Estimated by a model fitted to DFT

Task: estimate the surrogate HSE06 result for substitutional Sc on the Si sublattice next to a N atom at an interstitial site in SiGe, ordered as zinc blende (the real alloy is random) (remark: shallow levels aren't counted).
Answer: transition level above valence band (-1/-2) 0.96 eV

Q: What does ML-HSE06 give for the 1NN complex of the Cu-on-Ga substitution with one Ti atom in place of a host Ga atom in wurtzite GaN?
A: The binding energy (Fermi level at the conduction band's bottom) is 0.81 eV.

Q: What does ML-estimated HSE06 give for Ga on Zr's site next to Li on Si's site in ZrSiO4 (I41/amd)?
A: The binding energy (positive if they attract) (between neutral defects) is 1.72 eV.

Task: estimate the ML-predicted HSE06 result for the first-neighbour pair formed by K on the Al sublattice and the H_i defect in α-Al2O3 (R-3c).
Answer: binding energy for all-neutral constituents 5.85 eV

Task: estimate the ML-HSE06 result for Sn substituting for C paired with a vacant C site in 4H-SiC (remark: shallow levels aren't counted).
Answer: +2/0 thermodynamic level below the CBM 1.6 eV

Task: estimate the ML-HSE06 result for Nb substituting for La and an extra C atom between lattice sites side by side in hexagonal La2O3.
Answer: energy gain upon Nb_La(+1) + C_i(-1) → Nb_La–C_i(0) 1.98 eV

Task: estimate the surrogate r2SCAN result for As_Al bound to a nearest-neighbour Al vacancy in Al (fcc).
Answer: migration energy 0.91 eV

Task: estimate the estimated HSE06 result for rhenium hopping via vacancies in GaAs (F-43m) (zinc-blende, on Ga's site, paired with a vacancy of Ga, charge -1).
Answer: kinetic barrier to long-range diffusion 2.45 eV

Task: estimate the ML-predicted HSE06 result for In on Sn's site next to interstitial Be in α-SnO (P4/nmm).
Answer: equilibrium binding energy at the conduction band's bottom 0.69 eV

Task: estimate the estimated HSE06 result for a nearest-neighbor pair of bismuth replacing a silicon atom and silver on the silicon site in silicon (remark: shallow levels aren't counted).
Answer: +1/0 level relative to the VBM 0.33 eV

Q: What does ML-predicted HSE06 give for an extra H atom between lattice sites immediately neighbouring Se at a site normally held by O in monoclinic HfO2 (P21/c)?
A: The energy lowering upon pairing, Se_O(+2) + H_i(+1) → Se_O–H_i(+3) is -0.05 eV.

Q: What does estimated HSE06 give for a complex of a Co atom at an interstitial site and an extra, interstitial N atom in monoclinic ZrO2 (P21/c) (remark: shallow levels aren't counted)?
A: The location of ε(+6/+5) above the valence band edge is 0.6 eV.

Task: estimate the estimated HSE06 result for the Ge_Ga-Mn_Ga complex in InGaZnO4 (P2/m) (an ordered alloy).
Answer: binding energy of the +3 complex -0.62 eV

Q: What does surrogate HSE06 give for C on Ge's site next to Te on Ge's site in germanium (remark: shallow levels aren't counted)?
A: The +1/0 charge-state transition energy above the VBM is 0.5 eV.

Q: What does surrogate r2SCAN give for the -4 state of vacancy-mediated Sr_C (V_C partner) in C (Fd-3m) (diamond-cubic)?
A: The hopping barrier for long-range diffusion is 7.72 eV.

Task: estimate the surrogate r2SCAN result for Pt migration by the interstitial mechanism in HfSiO4 (I41/amd) (zircon-type, charge +1).
Answer: migration barrier 0.78 eV

Task: estimate the ML-predicted HSE06 result for Be occupying one B site paired with F on the N sublattice at nearest-neighbour distance in h-BN (P63/mmc).
Answer: binding energy for E_F pinned at mid-gap 3.52 eV

Q: What does ML-estimated HSE06 give for the nearest-neighbour pair of a single Cu interstitial and Br substituting for O in MgO (Fm-3m)?
A: The neutral binding energy is 1.99 eV.

Task: estimate the ML-HSE06 result for a complex of one Ag atom in place of a host B atom and the Y_B substitutional defect at nearest-neighbour separation in zinc-blende BAs (remark: shallow levels aren't counted).
Answer: distance of the -1/-2 level below the conduction band 0.52 eV

Q: What does ML-predicted HSE06 give for a manganese atom at an interstitial site beside a Ni_Al substitution in w-AlN?
A: The binding energy (attraction positive) for Ni_Al(0) + Mn_i(+3) → Ni_Al–Mn_i(+3) is 1.57 eV.

Q: What does surrogate HSE06 give for the Cu_i defect and Hf on the Sc sublattice side by side in cubic Sc2O3 (Ia-3)?
A: The binding energy (positive if they attract) (between neutral defects) is 1.12 eV.

Task: estimate the surrogate HSE06 result for the Sr-on-Si substitution with an interstitial H atom as its nearest neighbour in β-Si3N4 (remark: shallow levels aren't counted).
Answer: +1/0 thermodynamic level (from VBM) 0.99 eV

Q: What does surrogate HSE06 give for the 1NN complex of C occupying one Si site with Se occupying one O site in α-quartz SiO2 (remark: shallow levels aren't counted)?
A: The CBM-referenced depth of ε(+2/+1) is 6.47 eV.

Q: What does ML-predicted HSE06 give for Na on Ge's site next to a vacancy of Ge in α-quartz GeO2 (P3121)?
A: The binding energy (positive if they attract) (Na_Ge(-1) + v_Ge(0) → Na_Ge–v_Ge(-1)) is 3.33 eV.

Q: What does ML-HSE06 give for Br on O's site next to interstitial O in HfZrO4 (Pc) (an ordered alloy)?
A: The binding energy of the complex formed via Br_O(-1) + O_i(-2) → Br_O–O_i(-3) is 0.67 eV.

Task: estimate the ML-predicted HSE06 result for interstitial Zr diffusion in InP (F-43m) (zinc-blende, charge +2).
Answer: migration enthalpy 1.57 eV

Q: What does ML-predicted HSE06 give for Ge at a site normally held by Zn and interstitial Na side by side in wurtzite ZnO (remark: shallow levels aren't counted)?
A: The transition level for +3/+1 relative to the VBM is 1.9 eV.

Q: What does estimated HSE06 give for As on Ga's site next to N on O's site in β-Ga2O3 (C2/m) (remark: shallow levels aren't counted)?
A: The transition level for +5/+3 relative to the VBM is 0.46 eV.

Q: What does ML-estimated HSE06 give for Ge atom at an interstitial site, q = 0 in WS2 (P63/mmc) (bulk 2H)?
A: The hopping barrier for long-range diffusion is 0.95 eV.

Task: estimate the ML-estimated r2SCAN result for the +2 state of the interstitial Ba atom in Si2N2O (Cmc21) (orthorhombic).
Answer: migration barrier 1.37 eV

Task: estimate the ML-estimated HSE06 result for mobile interstitial Au carrying total charge -1 in zinc-blende CdTe.
Answer: energy barrier for diffusion (excluding formation) 0.74 eV

Task: estimate the estimated HSE06 result for interstitial Cu adjacent to Zn occupying one In site in bixbyite In2O3.
Answer: binding energy for Zn_In(0) + Cu_i(+2) → Zn_In–Cu_i(+2) 1.5 eV